# Machine-learning estimates for materials that may not exist

ML-r2SCAN+rVV10 predicts that monolayer GaTe on Ta(100) has an unrelaxed work of separation W_sep of 4.34 J m⁻².

ML-r2SCAN+rVV10 gives the 1L-GeSe/HfTe2 interface an unrelaxed work of separation W_sep of 0.31 J m⁻².

ML-r2SCAN+rVV10 gives the 1L-h-BN/ZrSiTe interface an unrelaxed work of separation W_sep of 0.25 J m⁻².

ML-r2SCAN+rVV10 predicts that the 1L-arsenene/MoSi2(110) interface has an unrelaxed work of separation W_sep of 1.36 J m⁻².